Properties predicted by machine learning for known or invented materials:

With ML-DFT-r2SCAN, we obtain for a neutral Mg vacancy in LaMg15Ge11 (I4/mcm) (Mg-rich) an E_form of 0.68 eV.